Machine-learning estimates for materials that may not exist (not calculations):

Within ML-r2SCAN, the orthorhombic LiInS2(010) surface is found to have an ionization potential of 6.54 eV.

Within ML-r2SCAN, tetragonal Y2SiO5 (P4/mmm) is found to have a mean electron effective mass of 0.60 electron masses.

Within ML-r2SCAN, tetragonal La2Rh3PdGa4 (P-4m2) is found to have a formation energy of -0.88 eV per atom.

Within ML-r2SCAN, Ca2PdGa8 (P4/mmm) is found to have a formation energy of -0.36 eV per atom.

Within ML-r2SCAN, rhombohedral Li3In3SnO8 (R-3m) is found to have a hole mass of 2.53 m_e.

Within an ML model of a dielectric-dependent hybrid+SOC, β-Al1.25Ga0.75O3/β-Al0.75In0.25GaO3 on β-Ga2O3(−201) (remark: this method failed a lab check) is found to have a hole barrier from the first layer into the second of -0.33 eV.

Within ML-r2SCAN+rVV10, rhombohedral ordered K0.5Rb0.5AlCl4 (R-3) is found to have an estimated band gap of 6.23 eV.

Within ML-r2SCAN, the orthorhombic ZnCrO4(011) surface (Cmcm) (from the bulk band edges) is found to have an ionization potential of 8.18 eV.

Within ML-r2SCAN, orthorhombic Ca2GaRhO5 (Cmc2_1) is found to have a mean electron effective mass of 1.12 electron masses.

tetragonal Sr3Yb2O6 (P-42m) was studied in ML-r2SCAN+U, where its formation energy equals -3.24 eV per atom.

Within ML-r2SCAN with HSE06 band edges, Re_Mo in cubic ScMo2O6N (Pa-3) (in the growth that favours it most) (remark: further charges may be stable) is found to have a formation energy with Fermi level in mid gap of 1.32 eV.

Within ML-r2SCAN+rVV10, triclinic Al31MnTe16S32 (P1) is found to have a formation energy of -0.96 eV per atom.

the junction between Ga0.8125Al0.1875N and Mg0.25Cd0.25Zn0.5O, strained to In0.3125Al0.6875N (0001) was studied in ML-HSE06+SOC (remark: this method failed a lab check), where its electron barrier from the first layer into the second equals -0.72 eV.

Within ML-HSE06, trigonal InSc3Te6 (P3m1) is found to have an estimated band gap of 0.76 eV.

Within ML-r2SCAN+U, rhombohedral Ca3Fe2O6 (R-3c) is found to have a shear modulus of 66 GPa.

Within ML-HSE06, N vacancy in C7H8N2O4S (P-1) (remark: further charges may be stable) is found to have a transition level above valence band (0/-1) of 2.72 eV.

trigonal BaSc2Ti2ZnAu6 (P3m1) was studied in ML-r2SCAN, where its bulk modulus equals 90 GPa.

In migration by the vacancy mechanism in In3AlAs4 (P-43m) (charge: 3, path: the easiest) was studied in ML-HSE06 on a learned potential's paths, where its migration barrier equals 1.59 eV.

Within ML-r2SCAN+rVV10, the trigonal Pt2B(11-22) surface (P-3m1) is found to have a work function of 5.42 eV.

Within ML-r2SCAN, orthorhombic Tb2Y2Sn4Pt2Pb (Amm2) is found to have a shear modulus of 37.9 GPa.

The (105) surface of Mg5Se4S (Immm) (from the bulk band edges) was studied in ML-r2SCAN, where its ionization potential equals 5.24 eV.

the junction between ZnO and Ga0.8125Al0.1875N, strained to AlN (10−10) was studied in ML-HSE06+SOC (remark: this method failed a lab check), where its electron barrier from the first layer into the second equals 0.64 eV.

Within ML-r2SCAN, orthorhombic Sr4AlSi3 (Pmm2) is found to have a bulk modulus of 41.8 GPa.

the orthorhombic Cs2CdCl4(100) surface (Pnma) was studied in ML-r2SCAN+rVV10, where its ionization potential equals 6.39 eV.

Within ML-r2SCAN+rVV10 with HSE06 band edges, Ia-3d Y3Al5O12(110) with a Fm-3m Rh(110) overlayer (remark: this method failed a lab check) is found to have an electron barrier of 2.72 eV.

Y3Au2 on ZnTe(110) was studied in ML-r2SCAN with HSE06 band edges (remark: this method failed a lab check), where its electron barrier equals 0.69 eV.

monoclinic TlScSiS4 (P2_1) was studied in ML-r2SCAN, where its mean lattice thermal conductivity with one isotope of each element at 300 K by the Boltzmann equation in r2SCAN equals 0.80 W/(m K).

Within ML-r2SCAN with HSE06 band edges, La_Ca in rhombohedral CaBi2HfO6 (R3) (in the growth that favours it most) (remark: further charges may be stable) is found to have a formation energy with Fermi level in mid gap of 0.33 eV.

amorphous Sb23Se62La15 was studied in ML-r2SCAN with HSE06's shift (remark: a learned potential made the glass; this method failed a lab check), where its estimated Tauc gap equals 1.54 eV.

Within ML-r2SCAN, the tetragonal Ir3Ag(113) surface (P4/mmm) is found to have a work function of 5.02 eV.

Within ML-r2SCAN, the amorphous Al2O3/crystalline W3ScN4 interface, with 4.5 O/nm² at the interface (remark: a learned potential made the glass) is found to have a unrelaxed work of separation of 3.76 J/m².

Within ML-r2SCAN, monoclinic V2W2FeB4 (C2/m) is found to have a shear modulus of 209 GPa.